Surrogate-model predictions

Task: estimate the ML-estimated HSE06 result for Ca on Ga's site next to Mn on Ga's site in monoclinic Ga2O3 (remark: shallow levels aren't counted).
Answer: transition level for -1/-2 relative to the VBM 3.37 eV

Q: What does ML-predicted HSE06 give for the nearest-neighbour configuration of Mg at a site normally held by Al and a single Fe atom replacing Al in θ-Al2O3 (remark: shallow levels aren't counted)?
A: The location of ε(+2/+1) above the valence band edge is 0 eV.

Task: estimate the ML-HSE06 result for a nearest-neighbor pair of a Cl_C substitution and chlorine on the carbon site in 3C-SiC (remark: shallow levels aren't counted).
Answer: transition level above valence band (+3/+2) 1.26 eV

Task: estimate the ML-estimated HSE06 result for the As monovacancy immediately neighbouring Sc at a site normally held by B in cubic BAs in F-43m (remark: shallow levels aren't counted).
Answer: 0/-1 charge-state transition energy above the VBM 1.13 eV

Q: What does ML-predicted HSE06 give for a nearest-neighbor pair of a Be atom at an interstitial site and substitutional N on the O sublattice in HfO2 in Pca21 (remark: shallow levels aren't counted)?
A: The ε(+1/-1) − E_V is 4.74 eV.

Q: What does ML-HSE06 give for the Cl_i defect as a nearest neighbour of Cr at an interstitial site in zinc-blende GaP in F-43m (remark: shallow levels aren't counted)?
A: The +2/+1 level relative to the VBM is 0.49 eV.

Q: What does surrogate HSE06 give for a single Re atom replacing Si immediately neighbouring B occupying one Si site in α-quartz SiO2 (remark: shallow levels aren't counted)?
A: The thermodynamic +1/0 level above the valence band is 2.42 eV.

Task: estimate the ML-HSE06 result for P on Si's site next to interstitial Cr in beta-Si3N4 in P63/m (remark: shallow levels aren't counted).
Answer: transition level for +1/0 relative to the VBM 2.78 eV